Sc8Ge3AsSe3 [P312]
functional: ML-r2SCAN+rVV10
resistivity scaling figure of merit ρλ for the best axis: 32.2 ×10⁻¹⁶ Ω m²

NbNiSb [Pnma]
functional: ML-DFT-r2SCAN
resistivity scaling figure of merit ρλ for the best axis: 51.0 ×10⁻¹⁶ Ω m²